Predictions of a model fitted to DFT for known or invented materials (not first-principles results)

Formula & Symmetry & Functional & Estimated band gap [eV] \\
\hline
KCu4S3 & P4/mmm & ML-HSE & 0.00 \\
orthorhombic CsC₃ON₃ & Pna2₁ & ML-G0W0 with spin-orbit coupling & 5.43 \\
orthorhombic Ag₂Rb₂ThSe₄ & Cmcm & ML-HSE & 2.25 \\
HgMoTe2 & P212121 & ML-HSE & 0.87 \\